Estimates, from a fitted model

For each compound: ML-estimated Vickers hardness [GPa]; ML-estimated Debye temperature [kelvin]; ML-estimated bulk modulus [GPa]; ML-estimated enthalpy of formation [eV/atom]
BaTe4B6O21 6.3 410 62 -2.01
Ta0.93W0.07C 18.7 583 350 -0.70
Ho7Sc3 0.60 207 44 -0.09
Cu1.1Pt0.83Mn0.112Zn0.028In0.97S2.96 2.63 249 78 -0.59
F3V4 6.5 414 110 -1.81
Cd0.166Cu1.1Bi0.97Pd0.14Pt0.664S2.96 1.56 218 60 -0.41
Pb0.01Bi0.49Sb0.375As1.125Te3 0.73 168 39 -0.10
Si0.9Ge0.1Fe 11.6 658 180 -0.37